Surrogate-model predictions

With ML-predicted r2SCAN, we obtain for diffusing S interstitials with charge 0 in SnO2 (rutile) a migration enthalpy of 0.57 eV.
Calculations on Fe migration by the interstitial mechanism in C (space group Fd-3m) (diamond-cubic, charge 0) with surrogate r2SCAN yield a long-range migration barrier of 1.97 eV.